Surrogate-model predictions

## hexagonal La2O3 in P-3m1, interstitial La next to interstitial O
ML-estimated HSE06 hybrid DFT results
complex binding energy (> 0 is attractive) for (La_i–O_i)^3- from La_i^- + O_i^2-: 0.34 eV

## monoclinic hafnia in P2_1/c, complex of a Ni interstitial defect and Ca replacing Hf
estimated HSE06 hybrid DFT results
complex binding energy (> 0 is attractive) for (Ca_Hf–Ni_i)^2- from Ca_Hf^2- + Ni_i^0: 0.46 eV

## hexagonal germania, complex of Ta replacing Ge and Sn replacing Ge
surrogate HSE06 hybrid DFT results
complex binding energy (> 0 is attractive) for (Sn_Ge–Ta_Ge)^0 from Sn_Ge^0 + Ta_Ge^0: 0.13 eV

## baddeleyite (zirconium dioxide), complex of a vacant O site and a vacant O site
ML-estimated HSE06 hybrid DFT results
complex binding energy (> 0 is attractive) for Fermi energy at mid-gap: -0.45 eV

## bixbyite In2O3 in Ia-3, vacancy of O next to interstitial Fe
estimated HSE06 hybrid DFT results
complex binding energy (> 0 is attractive) for (Vac_O–Fe_i)^5+ from Vac_O^2+ + Fe_i^3+: -1.76 eV

## 4H-silicon carbide in P6_3mc, complex of a Fe interstitial defect and a vacant Si site
ML-HSE06 hybrid DFT results
complex binding energy (> 0 is attractive) for Fermi energy at mid-gap: 3.58 eV

## monoclinic IGZO in P2/m, complex of Zn on the O site and La replacing Zn, alloy in an ordered configuration
ML-HSE06 hybrid DFT results
complex binding energy (> 0 is attractive) for neutral defects: 1.25 eV

## monoclinic ordered Hf0.5Zr0.5O2 in Pc, complex of Mn replacing Hf and C replacing O, alloy in an ordered configuration
surrogate HSE06 hybrid DFT results
complex binding energy (> 0 is attractive) for (C_O–Mn_Hf)^5- from C_O^2- + Mn_Hf^3-: -0.87 eV

## h-boron nitride, complex of a vacant N site and Ag replacing B
estimated HSE06 hybrid DFT results
complex binding energy (> 0 is attractive) for Fermi energy at the conduction band edge: 3.17 eV

## alpha-aluminum oxide, complex of a Cu interstitial defect and Se replacing O
ML-HSE06 hybrid DFT results
complex binding energy (> 0 is attractive) for Fermi energy at the valence band edge: -1.87 eV

## diamond cubic Si in Fd-3m, Ag on Si's site next to Se on Si's site
ML-estimated HSE06 hybrid DFT results
complex binding energy (> 0 is attractive) for (Ag_Si–Se_Si)^- from Ag_Si^- + Se_Si^0: 2.07 eV

## α-quartz silica in P3_221, complex of a Li interstitial defect and Zn replacing Si
ML-HSE06 hybrid DFT results
complex binding energy (> 0 is attractive) for Fermi energy at the valence band edge: 0.1 eV